# Predictions of a model fitted to DFT for known or invented materials (not simulated directly)

According to ML-hybrid DFT (HSE06), amorphous 42.4SiO2–17.6Y2O3–29.4SrO–10.6TiO2 (mol%) (remark: a learned potential made the glass) has an estimated E_gap (incl. tail states) of 4.83 eV.

At the ML-DFT (r2SCAN) level, a-Si0.89La0.06Sc0.05O1.694N0.168 (remark: a learned potential made the glass) shows an estimated E_gap (incl. tail states) of 3.80 eV.

According to ML-hybrid DFT (HSE06), a-Y0.55Si0.28La0.17O1.297N0.229 (remark: a learned potential made the glass) has an estimated E_gap (incl. tail states) of 4.32 eV.

At the ML-hybrid DFT (HSE06) level, a-Ga17Sb10S73 (remark: a learned potential made the glass) shows an estimated E_g (without band tails) of 2.01 eV.

According to ML-DFT (r2SCAN), a-Ge0.79Mg0.21O1.608N0.121 (remark: a learned potential made the glass) has an estimated E_gap (incl. tail states) of 3.07 eV.

At the ML-hybrid DFT (HSE06) level, a-Si0.92Y0.08O1.238N0.481 (remark: a learned potential made the glass) shows an estimated E_gap (incl. tail states) of 4.63 eV.

According to ML-hybrid DFT (HSE06), a-As11Sb4S64Se21 (remark: a learned potential made the glass) has an estimated E_g (without band tails) of 2.54 eV.

According to ML-DFT (r2SCAN), amorphous Si58Sc42 oxide (remark: a learned potential made the glass) has an estimated E_gap (incl. tail states) of 4.30 eV.

According to ML-hybrid DFT (HSE06), amorphous 52.4SiO2–22Ga2O3–25.6MgO (mol%) (remark: a learned potential made the glass) has an estimated E_gap (incl. tail states) of 4.90 eV.

According to ML-hybrid DFT (HSE06), a-Ge46Ga7Se47 (remark: a learned potential made the glass) has an estimated E_g (without band tails) of 1.78 eV.

According to ML-r²SCAN+D3, amorphous Ge31Ga16Te48Se5 (remark: a learned potential made the glass) has an estimated E_g (without band tails) of 1.11 eV.

According to ML-hybrid DFT (HSE06), amorphous 37Al2O3–34.2SiO2–28.8MgO (mol%) (remark: a learned potential made the glass) has an estimated E_gap (incl. tail states) of 5.25 eV.

According to ML-hybrid DFT (HSE06), a-As48Se45Te7 (remark: a learned potential made the glass) has an estimated E_g (without band tails) of 1.98 eV.

According to ML-hybrid DFT (HSE06), amorphous Ge29Sb7Te47As17 (remark: a learned potential made the glass) has an estimated E_g (without band tails) of 1.30 eV.

According to ML-DFT (r2SCAN), amorphous Sr55Si32Y13 oxynitride with 37% N (remark: a learned potential made the glass) has an estimated E_gap (incl. tail states) of 2.32 eV.

At the ML-r²SCAN+D3 level, a-As22S15Ga8Ge55 (remark: a learned potential made the glass) shows an estimated E_g (without band tails) of 1.35 eV.

At the ML-hybrid DFT (HSE06) level, amorphous Si50Mg36Ta14 oxide (remark: a learned potential made the glass) shows an estimated E_gap (incl. tail states) of 5.27 eV.

According to ML-hybrid DFT (HSE06), amorphous 81Al2O3-19Sc2O3 (mol%) (remark: a learned potential made the glass) has an estimated E_gap (incl. tail states) of 5.33 eV.

According to ML-hybrid DFT (HSE06), a-Ge14Ga6Se58S22 (remark: a learned potential made the glass) has an estimated E_g (without band tails) of 2.30 eV.

At the ML-DFT (r2SCAN) level, amorphous Si56La44 oxynitride with 20% N (remark: a learned potential made the glass) shows an estimated E_gap (incl. tail states) of 3.51 eV.

According to ML-DFT (r2SCAN), amorphous 54.4Al2O3–40SiO2–5.6Y2O3 (mol%) (remark: a learned potential made the glass) has an estimated E_gap (incl. tail states) of 4.38 eV.

At the ML-hybrid DFT (HSE06) level, amorphous Y59Mg37Ti4 oxide (remark: a learned potential made the glass) shows an estimated E_gap (incl. tail states) of 4.68 eV.

According to ML-r²SCAN+D3, amorphous Ga6S86Se8 (remark: a learned potential made the glass) has an estimated E_g (without band tails) of 2.04 eV.

At the ML-hybrid DFT (HSE06) level, amorphous As15Sb18Ga12Se55 (remark: a learned potential made the glass) shows an estimated E_g (without band tails) of 2.01 eV.